Machine-learning estimates, not calculations

estimated r2SCAN+rVV10 predicts that Pnma PtSi (101) grown on P-4m2 CdZnTe2 (100) [zincblende (110)] (remark: this method failed a lab check: work of separation) has a W_sep of 1.11 J/m². estimated r2SCAN+rVV10 gives P-6m2 WC (10-10) grown on P-42_1c Pd4S (110) a W_sep of 3.58 J/m². estimated r2SCAN+rVV10 predicts that I4/mcm Hf2Ge (112) grown on P6_3mc BeO (0001)B (remark: this method failed a lab check: work of separation) has a W_sep of 1.74 J/m². estimated r2SCAN+rVV10 gives Fd-3m LuRh2 (111) grown on R-3c Ni3C (01-12) a W_sep of 4.49 J/m².